Q: What does ML-HSE give for K3ScF6 (P2_1/c, monoclinic)?
A: The reflectance below the gap is 0.027.

Q: What does ML-HSE give for C2H10F10O2Np2 (C2/c, monoclinic)?
A: The reflectance below the gap is 0.048.

Task: estimate the ML-r²SCAN+U and HSE06 result for Na2MnCoAs2Se4O4 (Pnma).
Answer: reflectance below the gap 0.15

Q: What does ML-r²SCAN+U and HSE06 give for BaGaF5 (P2_1/c, monoclinic)?
A: The reflectance below the gap is 0.038.

Task: estimate the ML-r²SCAN+rVV10 and HSE06 result for GdSAt (Pmmn, orthorhombic).
Answer: reflectance below the gap 0.14

Task: estimate the ML-r²SCAN and HSE06 result for Sc4Mn3Ga6S15O3 (C2, monoclinic).
Answer: reflectance below the gap 0.15

Q: What does ML-HSE give for K3GaSe5S2 (P-1, triclinic)?
A: The reflectance below the gap is 0.12.

Q: What does ML-r²SCAN give for SrZnV2O7 (P2_1/c, monoclinic)?
A: The reflectance below the gap is 0.10.

Task: estimate the ML-HSE result for TaOF3 (Immm, orthorhombic).
Answer: reflectance below the gap 0.064

Task: estimate the ML-HSE result for Rb2Li3GaO4 (Ibam, orthorhombic).
Answer: reflectance below the gap 0.066

Q: What does ML-HSE give for Na3WO(SeH)Se3 (Pmn2_1, orthorhombic)?
A: The reflectance below the gap is 0.12.

Q: What does ML-HSE give for Rb8Ca7MgCl24 (Pnma, orthorhombic)?
A: The reflectance below the gap is 0.051.

Q: What does ML-r²SCAN give for Lu3In5O12 (Ia-3d, cubic)?
A: The reflectance below the gap is 0.12.

Task: estimate the ML-r²SCAN result for K3Cu3As2 (R-3m).
Answer: reflectance below the gap 0.20

Task: estimate the ML-HSE result for Mo2(PO3)2(PO4) (C2/c, monoclinic).
Answer: reflectance below the gap 0.08

Q: What does ML-r²SCAN+U and HSE06 give for antipovite (Cu5O2(PO4)2)?
A: The reflectance below the gap is 0.09.